Estimates for ideal, clean interfaces

ML-estimated r2SCAN+rVV10 predicts that Pmmn Cu3Sn(001) on top of R-3m UO2F2(0001) (remark: this method failed a lab check: work of separation) has a work of separation of 0.35 J/m^2.

ML-estimated r2SCAN+rVV10 predicts that Al(001) on a Ti-terminated Ti3SiC2(0001) substrate (remark: this method has passed no lab check, and failed one on pairs that react) has a work of separation of 4 J/m^2.

ML-estimated r2SCAN+rVV10 predicts that Fd-3m ZnRh2O4(100) on top of I4/mcm Ba3TiS5(001) has a work of separation of 1.44 J/m^2.

ML-estimated r2SCAN+rVV10 gives C2/c Cu6Sn5(110) on top of Pm-3m TiRe(100) a work of separation of 3.71 J/m^2.